ML estimates for known or invented materials:

## strontium dialuminate (SrAl4O7) in Pmn21, T = 300 K
ML-DFT-r2SCAN results
four-phonon percentage of the total scattering rate of heat-carrying phonons: 13.6

## NiRu2Rh9 in P4/mmm
ML-DFT-r2SCAN results
spin-orbit-corrected cohesive energy E_coh: 5.31 eV/atom